Approximate values from a learned model for real and hypothetical materials (not first-principles results).

We ran ML-r2SCAN on Mg3Zn2In (Cmmm) and found that its minimum principal-axis bare plasma energy ħω_p,min is 8.56 eV.

We ran ML-r2SCAN on Mg2Ga5Al2 (P-1) and found that its minimum principal-axis bare plasma energy ħω_p,min is 6.01 eV.

When SnIrSi (P-62m) is calculated with ML-r2SCAN, the minimum principal-axis bare plasma energy ħω_p,min is 3.58 eV.

We ran ML-r2SCAN on BaLi2 (P63/mmc) and found that its minimum principal-axis bare plasma energy ħω_p,min is 1.81 eV.

When Fe4Co5 (I4/mmm) is calculated with ML-r2SCAN, the minimum principal-axis bare plasma energy ħω_p,min is 6.92 eV.

When Mg4LaIn5 (P4/mmm) is calculated with ML-r2SCAN, the minimum principal-axis bare plasma energy ħω_p,min is 4.79 eV.

We ran ML-r2SCAN on LaPdPt2Al4 (I4/mcm) and found that its minimum principal-axis bare plasma energy ħω_p,min is 3.43 eV.

We ran ML-r2SCAN on LaAgSn2Zn2 (P-3m1) and found that its minimum principal-axis bare plasma energy ħω_p,min is 2.28 eV.

We ran ML-r2SCAN on Mg5Ag9Sb3Pt3W6 (Immm) and found that its minimum principal-axis bare plasma energy ħω_p,min is 1.83 eV.

When Zr3Zn3Al (Imm2) is calculated with ML-r2SCAN, the minimum principal-axis bare plasma energy ħω_p,min is 1.96 eV.

When Sr2InNi3Ge7Pd4Rh (Cmmm) is calculated with ML-r2SCAN, the minimum principal-axis bare plasma energy ħω_p,min is 2.95 eV.

When Sr2VAuN (P4/mmm) is calculated with ML-r2SCAN, the minimum principal-axis bare plasma energy ħω_p,min is 2.20 eV.